At the ML-r2SCAN with HSE06 band edges level, an Al-on-Si substitution in tetragonal Ga$_2$SiSe (space group I-42d, No. 122) (under the most favorable growth conditions for the defect) (remark: further charges may be stable) shows an energy of formation for net charge -1 with the electron chemical potential at the VBM of 1.45 eV.

According to ML-r2SCAN with HSE06 band edges, a Hf-on-O substitution in monoclinic Al$_4$SrO$_7$ (space group C2/c, No. 15) (under the most favorable growth conditions for the defect) (remark: further charges may be stable) has an energy of formation for net charge -1 with the electron chemical potential at the VBM of 10.10 eV.

According to ML-r2SCAN with HSE06 band edges, a vacancy on the Cu sublattice in monoclinic Rh$_2$CuS$_4$ (space group P2/m, No. 10) (under the most favorable growth conditions for the defect) (remark: further charges may be stable) has an energy of formation for net charge -1 with the electron chemical potential at the VBM of 1.02 eV.